A fitted model's guesses for known or invented materials:

With ML-r²SCAN with HSE06 band edges, we obtain for a native Cr interstitial in Cr1 Dy3 S6 (Pnnm, #58) (remark: further charges may be stable; 4f levels left out) a (0/1+) thermodynamic transition level above the valence band edge of 1.16 eV.
Calculations on a W substitutional on Sb in Ca3 Ga2 Sb4 (C2/c, #15) with ML-HSE06 (remark: further charges may be stable) yield a (0/1+) thermodynamic transition level above the valence band edge of 0.01 eV.
With ML-HSE06, we obtain for an Y substitutional on Ba in Ba4 Ca1 Hg7 O12 (Immm, #71) (remark: further charges may be stable) a (0/1+) thermodynamic transition level above the valence band edge of 2.35 eV.
Calculations on a Re substitutional on Ta in lutetium orthotantalate (I4<sub>1</sub>/a, #88) with ML-DD-RSH-CAM (remark: further charges may be stable) yield a (0/1+) thermodynamic transition level above the valence band edge of 3.24 eV.
Calculations on interstitial Ti in Zr2TiO6 (P2/c) with ML-r²SCAN with HSE06 band edges (remark: further charges may be stable) yield a (0/1+) thermodynamic transition level above the valence band edge of 4.16 eV.
Calculations on a native Cd interstitial in Cd1 Mg1 S2 (Pmc2<sub>1</sub>, #26) with ML-r²SCAN with HSE06 band edges (remark: further charges may be stable) yield a (0/1+) thermodynamic transition level above the valence band edge of 2.57 eV.
Calculations on a H interstitial in Cs3 Na1 S8 U3 (R-3m, #166) with ML-HSE06 (remark: further charges may be stable) yield a (0/1+) thermodynamic transition level above the valence band edge of 1.09 eV.
Calculations on interstitial Mg in MgCrO4·H2O (P-1) with ML-r²SCAN with HSE06 band edges (remark: further charges may be stable) yield a (0/1+) thermodynamic transition level above the valence band edge of 3.49 eV.